Rough figures, taken from calculations and perturbed at random

Formula  Space group  System  Functional  Remark  Result
HfO2  P21/c  Ti migration by the interstitial mechanism, monoclinic, charge +2  approximate HSE06  If the spin changes on the way, to 2 unpaired electrons, the barrier in r2SCAN could be as low as 2.66 eV; If the spin changes on the way, to 2 unpaired electrons, the barrier in HSE06 could be as low as 2.61 eV  migration barrier along [1 0 1] 2.99 eV
wurtzite gallium mononitride  P63mc  vacancy-F pair (V_Ga–F_i)  approximate HSE06  v_Ga–F_i(0) can rearrange into a lower defect; v_Ga–F_i can rearrange into a lower defect; F_i can rearrange into a lower defect  pair binding energy for (V_Ga–F_i)^0 formed from V_Ga^1+ + F_i^1- (energy cost of separating the pair) 2.61 eV
monoclinic ZrO2  P21/c  La on Zr's site next to Y on Zr's site  approximate HSE06  the host may rearrange around La_Zr–Y_Zr(+1); the host may rearrange around La_Zr(+1)  pair binding energy for (La_Zr–Y_Zr)^1+ formed from La_Zr^1+ + Y_Zr^0 (energy cost of separating the pair) 1.08 eV
β-gallium sesquioxide  C2/m  Be-Mg pair (Be_Ga–Mg_Ga)  approximate HSE06  -  (1−/0) level's depth below the conduction band minimum 2.77 eV
MgO  Fm-3m  In migration by the interstitial mechanism, rock-salt, charge +3  approximate r²SCAN  In r2SCAN a form with the displaced host atom further from the guest, or the host further rearranged, lies up to 0.9 eV below the lowest compact form  energy barrier for three-dimensional migration 1.62 eV
SiC  F-43m  Pt migration by the interstitial mechanism, 3C, charge 0  approximate r²SCAN  -  energy barrier for three-dimensional migration 2.16 eV
wurtzite AlN  P63mc  C on N's site next to Ga on Al's site  approximate HSE06  -  (0/1+) level's depth below the conduction band minimum 5.44 eV
diamond cubic Si  Fd-3m  Te on Si's site next to interstitial F  approximate HSE06  -  pair binding energy for (Te_Si–F_i)^0 formed from Te_Si^1+ + F_i^1- (energy cost of separating the pair) 1.35 eV
hexagonal lanthanum sesquioxide  P-3m1  Si-vacancy pair (Si_La–V_O)  approximate HSE06  -  (1−/1+) level relative to the valence band maximum 5.02 eV
B4 zinc monoxide  -  Ag-Ga pair (Ag_Zn–Ga_Zn)  approximate HSE06  -  (0/1+) level relative to the valence band maximum 0.96 eV
C  Fd-3m  O on C's site next to S on C's site  approximate HSE06  O_C–S_C(0) has rearranged away from the named sites  pair binding energy for neutral defects (energy cost of separating the pair) 6.01 eV
zinc-blende ZnSe  -  In-vacancy pair (In_Zn–V_Zn)  approximate HSE06  -  pair binding energy for (In_Zn–V_Zn)^1- formed from In_Zn^1+ + V_Zn^2- (energy cost of separating the pair) 1.06 eV